Estimates, from a fitted model

# ML-estimated band gap E_g [electron volts]; ML-estimated volume per atom [Å^3]; ML-estimated formation enthalpy [eV/atom]
BrCuHgTe 1.78 28.0 -0.36
AlGaTe3 1.34 31.3 -0.60
CaMg$_{2}$P$_{2}$ 2.15 21.7 -1.1
Ho$_{2}$Pb$_{2}$S$_{5}$ 1.61 24.6 -1.5
Cs$_{0.99}$K$_{0.01}$Sb$_{2}$S$_{4}$ 2.03 28.7 -0.60
F$_{15}$Mn$_{2}$N$_{3}$Zr$_{5}$ 4.04 12.89 -3.3
Al$_{6}$P$_{5}$Sb 1.85 21.7 -0.69
CsH$_{22}$Na$_{9}$Os$_{3}$ 3.12 12.20 -0.29